Within ML-r²SCAN, the (104) Y₂Ag surface in Cmcm is found to have a surface energy γ of 1.05 J m⁻².